Formula  Functional  Remark  Effective metal work function [eV]
Ga3Y in contact with a-Al2O3  ML-DFT-r2SCAN  a learned potential made the glass; this method failed a lab check  3.62
crystalline Ta3HfN4 on amorphous Al2O3  ML-DFT-r2SCAN  a learned potential made the glass; this method failed a lab check  4.72
AuSn in contact with a-ZrO2  ML-DFT-r2SCAN  a learned potential made the glass; this method failed a lab check  4.31
crystalline AlYC2 on amorphous Al2O3  ML-DFT-r2SCAN  a learned potential made the glass; this method failed a lab check  3.46
PbCu in contact with a-Al2O3, with 4.5 interfacial O atoms per nm²  ML-DFT-r2SCAN  a learned potential made the glass; this method failed a lab check  4.96
MnPt on amorphous ZrO2  ML-DFT-r2SCAN  a learned potential made the glass; this method failed a lab check  4.60
GaY in contact with a-HfO2  ML-DFT-r2SCAN  a learned potential made the glass; this method failed a lab check  3.31
largely disordered Hf3Ba in contact with a-Al2O3, with 4.5 interfacial O atoms per nm²  ML-DFT-r2SCAN  a learned potential made the glass; this method failed a lab check  3.05
crystalline Hf3CrC4 on amorphous HfO2 with 2 O/nm² between them  ML-DFT-r2SCAN  a learned potential made the glass; this method failed a lab check  4.59
LuW on amorphous ZrO2  ML-DFT-r2SCAN  a learned potential made the glass; this method failed a lab check  3.57
Mo3Ir on amorphous HfO2 with 2 O/nm² between them  ML-DFT-r2SCAN  a learned potential made the glass; this method failed a lab check  4.23
Mg3Al in contact with a-Al2O3  ML-DFT-r2SCAN  a learned potential made the glass; this method failed a lab check  3.39
Co3Ti in contact with a-Al2O3, with 2 interfacial O atoms per nm²  ML-DFT-r2SCAN  a learned potential made the glass; this method failed a lab check  4.35
Ni3Bi on amorphous HfSiO4  ML-DFT-r2SCAN  a learned potential made the glass; this method failed a lab check  4.38
Zr3Ir in contact with a-ZrO2, with 7 interfacial O atoms per nm²  ML-DFT-r2SCAN  a learned potential made the glass; this method failed a lab check  3.57
Sc3Mg on amorphous HfO2  ML-DFT-r2SCAN  a learned potential made the glass; this method failed a lab check  3.32